Estimated by a model fitted to DFT

Within ML-estimated HSE06, Be on Hf's site next to Ti on Hf's site in polar orthorhombic HfO2 is found to have a E_B (neutral) of 0.55 eV.